Neural-network predictions for real and hypothetical materials (not simulated directly):

Task: estimate the ML-r2SCAN+rVV10 with HSE06 band edges result for single-layer SnSe2 contacted by Sb (01-12) (remark: this method failed a lab check).
Answer: electron injection barrier 0.1 eV

Q: What does ML-r2SCAN+rVV10 with HSE06 band edges give for single-layer SnS contacted by Ru (11-20) (remark: this method failed a lab check)?
A: The electron injection barrier is 0.7 eV.